Estimates for ideal, clean interfaces

LaMg(111) [Pm-3m]/HfSe₂(0001) [P-3m1] interface | surrogate r2SCAN+rVV10 (remark: this method failed a lab check: work of separation) | work of interfacial separation: 1.36 J m-2
R-3m RbErO2(10-14) on Pnma Sn2S3(101) | surrogate r2SCAN+rVV10 | work of interfacial separation: 0.4 J m-2
BaNbO₃(100) [Pm-3m]/BiInO₃(110) [Pna2₁] interface | surrogate r2SCAN+rVV10 (remark: this method failed a lab check: work of separation) | work of interfacial separation: 2.09 J m-2
CaAl₄O₇(110) [C2/c]/CaHI(001) [P4/nmm] interface | surrogate r2SCAN+rVV10 | work of interfacial separation: 0.28 J m-2
Fm-3m ThN(111) on Pm-3m PdCu3(100) | surrogate r2SCAN+rVV10 | work of interfacial separation: 3.65 J m-2
Ti₅Si₃(10−10) (Mn5Si3 structure)/Os(0001) interface | surrogate r2SCAN+rVV10 (remark: this method has passed no lab check, and failed one on pairs that react) | work of separation (WoS): 5.52 J m-2
P6/mmm TaB2(10-12) on Fm-3m PbS(110) | surrogate r2SCAN+rVV10 (remark: this method failed a lab check: work of separation) | work of interfacial separation: 2 J m-2
WB₂(10-12) [P6₃/mmc]/AlGaN₂(010) [Pmc2₁] [wurtzite (10-10)] interface | surrogate r2SCAN+rVV10 (remark: this method failed a lab check: work of separation) | work of interfacial separation: 2.41 J m-2
CoSi(100) [P2₁3]/CsBr(110) [Pm-3m] interface | surrogate r2SCAN+rVV10 (remark: this method failed a lab check: work of separation) | work of interfacial separation: 0.46 J m-2
CuAu(101) on ThO2(110) (fluorite structure) | surrogate r2SCAN+rVV10 (remark: this method failed a lab check: a work of adhesion's change between two substrates) | work of separation (WoS): 0.98 J m-2
Pnma PdGe(101) on Pnma Cs2S(001) | surrogate r2SCAN+rVV10 (remark: this method failed a lab check: work of separation) | work of interfacial separation: 0.74 J m-2
RhSi(110) [P2₁3]/GaSe(0001) [P-6m2] interface | surrogate r2SCAN+rVV10 (remark: this method failed a lab check: work of separation) | work of interfacial separation: 0.32 J m-2
ZnS(110) [F-43m]/Ba₂ZrS₄(001) [I4/mmm] interface | surrogate r2SCAN+rVV10 | work of interfacial separation: 0.44 J m-2
BaSO₄(100) (baryte structure)/Pd(001) interface | surrogate r2SCAN+rVV10 (remark: this method failed a lab check: a work of adhesion's change between two substrates) | work of separation (WoS): 0.63 J m-2
V(110) [Im-3m]/YSb(100) [Fm-3m] interface | surrogate r2SCAN+rVV10 | work of interfacial separation: 2.53 J m-2
NbIr(101) [P4/mmm]/YAg(100) [Pm-3m] interface | surrogate r2SCAN+rVV10 | work of interfacial separation: 3.57 J m-2
P42/mnm RuO2(110) on I-4m2 KGa3(112) | surrogate r2SCAN+rVV10 (remark: this method failed a lab check: work of separation) | work of interfacial separation: 2.08 J m-2
KSmS₂(10-14) [R-3m]/KI(110) [Fm-3m] interface | surrogate r2SCAN+rVV10 | work of interfacial separation: 0.29 J m-2
VB(010) [Cmcm]/BiTi₈O₇(010) [Cmmm] interface | surrogate r2SCAN+rVV10 | work of interfacial separation: 3.83 J m-2
La(0001) [P6₃/mmc]/Pt₂Si₃(0001) [P6₃/mmc] interface | surrogate r2SCAN+rVV10 | work of interfacial separation: 3.4 J m-2
R-3m MgAl2Se4(0001) on P21/c La2SiO5(100) | surrogate r2SCAN+rVV10 | work of interfacial separation: 0.33 J m-2
TaN(10-10) [P-6m2]/Sc₂C(01-11) [P-3m1] interface | surrogate r2SCAN+rVV10 | work of interfacial separation: 2.62 J m-2
HfTe₂(0001) [P-3m1]/Ag₂BaS₂(10-11) [P-3m1] interface | surrogate r2SCAN+rVV10 (remark: this method failed a lab check: work of separation) | work of interfacial separation: 0.41 J m-2
LaSF(101) [P4/nmm]/ZrCl₂(0001) [R3m] interface | surrogate r2SCAN+rVV10 | work of interfacial separation: 0.2 J m-2